Machine-learning estimates, not calculations

* α-Al2O3, Sn on the Al site paired with a Cu interstitial: ML-HSE06 (remark: shallow levels aren't counted) +2/0 ionization level above the VBM 5.12 eV
* SiC (space group P63mc), vacancy-mediated Cu diffusion, 4H, on C's site, paired with a vacancy of C, charge -2: ML-r2SCAN migration barrier 3.93 eV
* Hf0.5Zr0.5O2 in hafnia's polar orthorhombic form, with Hf and Zr in alternate (001) planes, carbon replacing an oxygen atom paired with titanium substituting for zirconium: ML-estimated HSE06 charge-conserving binding energy for C_O(-2) + Ti_Zr(0) → C_O–Ti_Zr(-2) 0.66 eV
* diamond-cubic Ge (space group Fd-3m), Se atom occupying a Ge site paired with a C atom at an interstitial site: ML-estimated HSE06 (remark: shallow levels aren't counted) thermodynamic +2/+1 level above the valence band 0.1 eV
* diamond cubic Si (space group Fd-3m), interstitial Ni next to interstitial vanadium (V, which isn't a vacancy): ML-estimated HSE06 (remark: shallow levels aren't counted) (+/0) donor level above the valence band 0.89 eV
* tungstenite (WS2) (space group P63/mmc), complex of a Mo atom occupying a W site and substitutional Re on the W sublattice: surrogate HSE06 (remark: shallow levels aren't counted) transition level for +1/0 relative to the VBM 1.01 eV
* 2H-MoS2 (space group P63/mmc), N_S-F_i pair: estimated HSE06 binding energy (positive if they attract) (N_S(-1) + F_i(-1) → N_S–F_i(-2)) -0.14 eV
* HfO2 (space group Pca21), Fe on interstitial sites in the 0 charge state, polar orthorhombic: estimated r2SCAN migration energy 1.57 eV
* wurtzite AlN, nearest-neighbour configuration of Cl on the N sublattice and Cl occupying one N site: ML-predicted HSE06 binding energy (positive if they attract) (between neutral defects) 0.49 eV
* TaN (space group P-6m2), Ba migration by the vacancy mechanism, WC-type, on N's site, paired with a vacancy of N: ML-r2SCAN activation energy for migration 4.69 eV
* wurtzite BeO, Nb_Be-V_O pair: ML-HSE06 association energy for Nb_Be(-1) + v_O(-2) → Nb_Be–v_O(-3) 4.77 eV
* sphalerite ZnTe, Si atom occupying a Zn site beside Hf replacing a Zn atom: ML-estimated HSE06 neutral-state association energy 0.48 eV
* α-quartz SiO2 (space group P3221), nearest-neighbor pair of a Re_Si substitution and a Br_O substitution: ML-HSE06 complex binding energy, Br_O(-1) + Re_Si(0) → Br_O–Re_Si(-1) 1.53 eV
* bixbyite Y2O3, nearest-neighbour configuration of the Cu interstitial and substitutional Mo on the Y site: ML-estimated HSE06 binding energy (positive if they attract) (Mo_Y(0) + Cu_i(+1) → Mo_Y–Cu_i(+1)) 0.66 eV
* rhombohedral LaAlO3, N on the O sublattice paired with an interstitial Li atom at nearest-neighbour distance: ML-predicted HSE06 binding energy of the complex formed via N_O(+1) + Li_i(+1) → N_O–Li_i(+2) 0.12 eV
* rutile SnO2 (space group P42/mnm), substitutional carbon on the oxygen sublattice paired with a chromium interstitial: ML-estimated HSE06 binding energy (positive if they attract) (C_O(+5) + Cr_i(+3) → C_O–Cr_i(+8)) -3.02 eV
* AlAs (space group F-43m), Re_Al + V_Al complex in charge state -4, zinc-blende: estimated r2SCAN migration barrier 2.19 eV
* bixbyite In2O3, nearest-neighbor pair of interstitial K and Mg replacing an In atom: ML-HSE06 reaction energy gain for Mg_In(0) + K_i(+1) → Mg_In–K_i(+1) 0.34 eV
* ZB InP, Be on In's site next to interstitial Na: ML-estimated HSE06 binding energy for E_F pinned at the conduction band's bottom 0.39 eV
* SiGe, ordered as zinc blende (the real alloy is random), Si monovacancy and interstitial N side by side: ML-predicted HSE06 reaction energy gain for v_Si(0) + N_i(0) → v_Si–N_i(0) 1.87 eV
* β-Ga2O3, Si_Ga-Cl_i complex: estimated HSE06 binding energy (positive if they attract) (Si_Ga(+1) + Cl_i(0) → Si_Ga–Cl_i(+1)) 0.01 eV
* fluorite CaF2, complex of substitutional tungsten on the calcium sublattice and a hydrogen atom at an interstitial site: estimated HSE06 E_B (neutral) 3.15 eV
* sphalerite (ZnS), nearest-neighbor pair of a Li atom at an interstitial site and a V_Zn vacancy: ML-predicted HSE06 binding energy (positive if they attract) (v_Zn(0) + Li_i(+1) → v_Zn–Li_i(+1)) 0.8 eV
* alpha-quartz GeO2 (space group P3121), Y on the Ge sublattice paired with As substituting for O at nearest-neighbour distance: ML-estimated HSE06 binding energy (positive if they attract) (As_O(+1) + Y_Ge(+1) → As_O–Y_Ge(+2)) 4.13 eV